Surrogate-model predictions

| crystal | system | theory | binding energy (positive if they attract) (As_Si(+1) + Ni_i(0) → As_Si–Ni_i(+1)) [eV] |
|---|---|---|---|
| 4H-SiC | As atom occupying a Si site next to interstitial Ni | surrogate HSE06 | 0.09 |